Surrogate-model predictions

| Compound | Functional | Remark | W_sep [J/m2] |
|---|---|---|---|
| CrSb(10-10)/KZnF3(110) interface | surrogate r2SCAN+rVV10 | this method failed a lab check: work of separation | 0.71 |
| Fm-3m CoSi2(110) on P-4m2 InGaSb2(100) [zincblende (110)] | surrogate r2SCAN+rVV10 | this method failed a lab check: work of separation | 1.57 |
| Ti2O(01-11)/MnPt(001) interface | surrogate r2SCAN+rVV10 | - | 3.39 |
| CoAl(110)/β-MoTe2(001) interface | surrogate r2SCAN+rVV10 | - | 1.12 |
| LiPb(11-20)/Nb5Si3(110) interface | surrogate r2SCAN+rVV10 | - | 2.16 |
| P63/mmc Ru(10-10) on R-3m RbTmO2(10-14) | surrogate r2SCAN+rVV10 | this method failed a lab check: work of separation | 1.32 |
| KMgH3(110)/YScO3(001) interface | surrogate r2SCAN+rVV10 | - | 1.98 |
| TiAl(110)/NdZn(100) interface | surrogate r2SCAN+rVV10 | - | 2.6 |
| NiSi(111)/AuSn(0001) interface | surrogate r2SCAN+rVV10 | - | 2.54 |
| LiZn(111)/KInTe2(100) interface | surrogate r2SCAN+rVV10 | this method failed a lab check: work of separation | 0.74 |
| R-3m NaN3(01-12) on Fm-3m RbF(100) | surrogate r2SCAN+rVV10 | - | 0.24 |
| ThNi2(10-10)/hexagonal NbN(10-10) interface | surrogate r2SCAN+rVV10 | - | 3.24 |
| Pm-3m HoTl(110) on P2/c Lu2WO6(100) | surrogate r2SCAN+rVV10 | this method failed a lab check: work of separation | 1.96 |
| Ta2C(0001)/LaMg3(110) interface | surrogate r2SCAN+rVV10 | - | 3.06 |
| Ti2GaN(0001)/NaRhO2(0001) interface | surrogate r2SCAN+rVV10 | this method failed a lab check: work of separation | 1.04 |
| HfSiS(001)/TiSi2(001) (Cmcm) interface | surrogate r2SCAN+rVV10 | - | 0.77 |
| LaRh2(111)/CaSc2O4(100) interface | surrogate r2SCAN+rVV10 | this method failed a lab check: work of separation | 1.45 |
| Cr5B3(001)/CaMg2As2(0001) interface | surrogate r2SCAN+rVV10 | this method failed a lab check: work of separation | 2.13 |
| SrUO4(01-12)/BaO2(001) interface | surrogate r2SCAN+rVV10 | - | 0.49 |
| CuAlS2(110)/cubic BN(110) interface | surrogate r2SCAN+rVV10 | - | 0.94 |
| ZrN(100)/CaF2(111) interface | surrogate r2SCAN+rVV10 | this method failed a lab check: work of separation | 1.01 |
| ScSe(100)/LaBi(100) interface | surrogate r2SCAN+rVV10 | - | 0.5 |
| interface between Pt3Sn(111) and graphite-type C(0001) | surrogate r2SCAN+rVV10 | this method failed its lab check | 0.44 |
| Pm-3n Nb3Au(110) on P4/mbm KAlF4(001) | surrogate r2SCAN+rVV10 | this method failed a lab check: work of separation | 0.35 |
| CaAg(010)/CaCd2Sb2(01-11) interface | surrogate r2SCAN+rVV10 | this method failed a lab check: work of separation | 1.33 |
| F-43m AlAs(111)B on P-3m1 CaZn2P2(0001) | surrogate r2SCAN+rVV10 | - | 1.39 |
| Pm-3m LaPd3(111) on P42/ncm AuI(001) | surrogate r2SCAN+rVV10 | this method failed a lab check: work of separation | 0.86 |
| CaMg2Bi2(10-11)/K2S(111) interface | surrogate r2SCAN+rVV10 | - | 0.45 |
| Im-3m Nb(100) on Fm-3m Ag(111) | surrogate r2SCAN+rVV10 | - | 2.65 |
| Zr2Si(211)/ZrSi2(021) interface | surrogate r2SCAN+rVV10 | - | 3.08 |
| NdHg(100)/Tm(10-10) interface | surrogate r2SCAN+rVV10 | - | 2.21 |
| Pm-3m NbRh3(100) on I4/mmm Sr2TiO4(001) | surrogate r2SCAN+rVV10 | this method failed a lab check: work of separation | 2.33 |